crystal	symmetry	system	theory	remark	result
Cd3ZrO5	Pmma	-	ML-r²SCAN	-	estimated VBM–CBM gap 1.16 eV
AgAl3As2S2	P-4m2, #115	Ag vacancy migration, ion charge: 1, path: the easiest	ML-r2SCAN+rVV10 on a learned potential's paths	-	migration barrier 0.51 eV
magnesium niobium fluoride MgNb2F12	P-1, #2	F vacancy migration, ion charge: -1, path: the easiest	ML-HSE06 on a learned potential's paths	-	migration barrier 0.46 eV
aluminum niobium oxide AlNbO4	C2/m, #12	Cl at the O position	ML-HSE06	further charges may be stable	(+/0) level relative to the valence band maximum 4.08 eV
tetragonal K2PtCl4(001)/trigonal SiO2(10-11), lattice match 2	-	-	ML-r2SCAN+rVV10	this method failed a lab check	interfacial work of separation 0.24 J m-2
Co(10-10)/ZrNCl monolayer contact	-	-	ML-r2SCAN+rVV10	-	work of adhesion W_adh for rigid separation 0.44 J m-2
Zn3(AsO4)2·4H2O	P-1	-	ML-HSE06	-	estimated VBM–CBM gap 5.06 eV
RbSO3F	Pn-3m, #224	-	ML-r²SCAN	-	total (electronic + ionic) dielectric constant 4.34
a-SiO2-Al2O3-Sc2O3 (16.7 mol% Al2O3 and 11.5 mol% Sc2O3, balance SiO2)	-	-	an ML model of a learned potential	-	mass density (ρ) 2.56 g cm⁻³
Pb3Sb2Mn2O12 (010) surface	Cc, #9	-	ML-r²SCAN	-	γ_surf 1.01 J m-2
Bi(HSO3)(SO3)	Cmc21, #36	-	ML-r2SCAN+rVV10	-	conduction-band effective mass 1.69 m_0
Y4MnCrSbS10	P21/c, #14	-	ML-r²SCAN	-	estimated VBM–CBM gap 0.36 eV
Im-3m Mo(100) on Fm-3m LaMg3(100)	-	-	ML-r2SCAN+rVV10	this method failed a lab check	interfacial work of separation 3.12 J m-2
rhombohedral RbSmO2(10-14)/cubic GaP(110) heterojunction	-	-	ML-r2SCAN+rVV10 with HSE06 band edges	4f levels left out	VBO (RbSmO2 relative to GaP) -1.30 eV
Sc15Te4Se6O10	I4cm, #108	-	ML-r2SCAN+U	-	ωp 1.63 eV
Co2TiGeTa2O12 (001) surface	I41/a, #88	-	ML-r²SCAN	-	IP 7.11 eV
MgZr4Ti2Bi2Sb4Pd4	I-42d, #122	for T = 300 K	ML-r²SCAN	-	κL (isotopically pure) 5.6 W m⁻¹ K⁻¹
nickel copper hydride Ni3CuH	Pm-3m, #221	(100) face	ML-r²SCAN	-	vacuum work function 4.83 eV
Bi(01-12)/GaTe monolayer contact	-	-	ML-r2SCAN+rVV10	-	work of adhesion W_adh for rigid separation 0.28 J m-2
InGaAs (In fraction 0.5625)/InAlAs (In fraction 0.0625) heterojunction, pseudomorphic on GaSb(001)	-	-	ML-HSE06 + spin-orbit coupling	this method failed a lab check	CBO (In0.0625Al0.9375As relative to In0.5625Ga0.4375As) 0.78 eV
C5H8CrCo8PSr2	P-1	-	ML-r2SCAN+rVV10	-	B0 95 GPa
Si0.625Ge0.375/ZnSe0.875Te0.125 on InP(001)	-	-	ML-HSE06 + spin-orbit coupling	this method failed a lab check	CBO (ZnSe0.875Te0.125 relative to Si0.625Ge0.375) 0.51 eV
barium aluminum germanide BaAl3Ge	I4mm, #107	-	ML-r²SCAN	-	B0 56 GPa
DyCuAl intermetallic	Pnma, #62	(112) face	ML-r²SCAN	-	vacuum work function 3.66 eV